Machine-learning estimates, not calculations

hexagonal Ti₂GaN(0001) deposited on tetragonal RuO₂(101); ML-r2SCAN+rVV10; ideal work of separation: 5.85 J/m2
Sr(001) on Y2SiO5(001) (X2 oxyorthosilicate structure); ML-r2SCAN+rVV10 (remark: this method failed a lab check: a work of adhesion's change between two substrates); ideal work of separation: 1.02 J/m2
Pt₃Sn(111) on a TaN-terminated Ta₂N(101̄1) (ε-Fe2N structure) substrate; ML-r2SCAN+rVV10 (remark: this method has passed no lab check, and failed one on pairs that react); ideal work of separation: 3.1 J/m2
Al₃Sc(111) on a VC(110) (rock salt structure) substrate; ML-r2SCAN+rVV10 (remark: this method has passed no lab check, and failed one on pairs that react); ideal work of separation: 3.84 J/m2
cubic Co₂MnSi(110) deposited on cubic Mo(110); ML-r2SCAN+rVV10; ideal work of separation: 4.89 J/m2
I4/mmm Na2HgO2(001) on P212121 KAs(001); ML-r2SCAN+rVV10; ideal work of separation: 0.36 J/m2
Li(110) on a LiNbO₃(112̄0) (lithium niobate structure) substrate; ML-r2SCAN+rVV10 (remark: this method failed a lab check: a work of adhesion's change between two substrates); ideal work of separation: 1.69 J/m2
P63/mmc Zn(0001) on I4/mmm Sr2ZnN2(001); ML-r2SCAN+rVV10 (remark: this method failed a lab check: work of separation); ideal work of separation: 0.97 J/m2
cubic HoAuSn(110) deposited on orthorhombic SrHfO₃(001); ML-r2SCAN+rVV10; ideal work of separation: 1.69 J/m2
cubic MnSe(100) deposited on orthorhombic Bi₂GeO₅(100); ML-r2SCAN+rVV10; ideal work of separation: 1.21 J/m2
cubic ZrMo₂(111) deposited on orthorhombic Si₂N₂O(100); ML-r2SCAN+rVV10 (remark: this method failed a lab check: work of separation); ideal work of separation: 3.89 J/m2
tetragonal MoO₂(100) deposited on cubic ScNi₂(111); ML-r2SCAN+rVV10; ideal work of separation: 3.16 J/m2